Properties predicted by machine learning for materials that may not exist:

With ML-HSE06, we obtain for triclinic Cu2PbSnS4 (P1) an optical dielectric constant of 8.8.
Calculations on Sr3O4 (Pbam) with ML-r²SCAN yield an optical dielectric constant of 3.38.
With ML-HSE06, we obtain for triclinic La3Nd3Al4Ga2O18 (P-1) an optical dielectric constant of 4.07.
Calculations on hexagonal LiHo3PbS7 (P6_3) with ML-r²SCAN yield an electronic dielectric permittivity εel (r2SCAN meta-GGA) of 7.46.
With ML-r²SCAN and HSE06, we obtain for cubic MgMnCr4Te8 (F-43m) an optical dielectric constant of 10.5.
Calculations on monoclinic Y9B3O16 (C2) with ML-HSE06, on the structure from r²SCAN+U yield an optical dielectric constant of 4.00.
With ML-r²SCAN, we obtain for NaAgMoO4 (Pnma) an optical dielectric constant of 3.68.
Calculations on triclinic Ta6Mn3Ga2Fe2H36F10 (P-1) with ML-HSE06 yield an optical dielectric constant of 3.84.
With ML-r²SCAN, we obtain for SmCrTeO6 (P-31c) an electronic dielectric permittivity εel (r2SCAN meta-GGA) of 4.05.
Calculations on Al2GeTe (I-42d) with ML-HSE06 yield an optical dielectric constant of 9.9.
Calculations on hexagonal Zn2PN3 (P6_3mc) with ML-r²SCAN yield an optical dielectric constant of 5.15.
With ML-HSE06, we obtain for K2Rb3Re5O20 (Pm) an optical dielectric constant of 2.55.
Calculations on SrTi3Sn2Rh2O14 (P-1) with ML-r²SCAN yield an electronic dielectric permittivity εel (r2SCAN meta-GGA) of 5.61.
Calculations on monoclinic C13H14O7 (C2/c) with ML-r²SCAN yield an optical dielectric constant of 2.74.
With ML-r²SCAN, we obtain for triclinic Ba3SrPd6O16 (P1) an optical dielectric constant of 6.13.
With ML-r²SCAN, we obtain for orthorhombic Li2MgI4 (Cmmm) an optical dielectric constant of 3.79.
With ML-r²SCAN and r²SCAN+rVV10, we obtain for monoclinic Sr2Al9Cd3AgSb16 (P2) an optical dielectric constant of 13.6.
Calculations on monoclinic MgGa2SiO6 (P2_1/c) with ML-r²SCAN yield an optical dielectric constant of 3.41.
With ML-PBEsol+U, on the structure from r²SCAN+rVV10, we obtain for monoclinic Np3Mn2SbSeS7 (Cm) an optical dielectric constant of 10.9.
With ML-r²SCAN and HSE06, we obtain for orthorhombic Na3NpO4 (Fmmm) an optical dielectric constant of 3.22.
Calculations on monoclinic SrGdCTiO6 (P2_1/m) with ML-HSE06, on the structure from r²SCAN+U yield an optical dielectric constant of 3.78.
Calculations on kesterite Ag2ZnSiS4 with ML-HSE06 yield an optical dielectric constant of 5.46.
Calculations on orthorhombic HfMgS3 (Pnma) with ML-r²SCAN and r²SCAN+rVV10 yield an optical dielectric constant of 6.86.
Calculations on orthorhombic Ag2SnSeO2 (Cmc2_1) with ML-r²SCAN yield an electronic dielectric permittivity εel (r2SCAN meta-GGA) of 7.21.
With ML-HSEsol, we obtain for tetragonal Rb2Pb4SI8 (I4/m) an optical dielectric constant of 5.13.
Calculations on monoclinic LiFeSi2O6 (C2/c) with ML-r²SCAN+U and HSE06 yield an optical dielectric constant of 3.20.
With ML-PBEsol+U, we obtain for cubic Cu2MgO4 (Fd-3m) an optical dielectric constant of 9.7.
Calculations on triclinic Ca3Tl2O6 (P1) with ML-r²SCAN yield an electronic dielectric permittivity εel (r2SCAN meta-GGA) of 4.81.
Calculations on cubic Mn6Si2Br3ClO12 (Fm-3) with ML-r²SCAN+U and PBEsol+U yield an optical dielectric constant of 4.27.
Calculations on cubic TiAs12O20 (I23) with ML-r²SCANh yield an optical dielectric constant of 4.38.
Calculations on monoclinic CuAuI2 (C2/c) with ML-HSEsol yield an optical dielectric constant of 5.05.
Calculations on orthorhombic GaSbS (Pnma) with ML-HSE06 yield an optical dielectric constant of 8.7.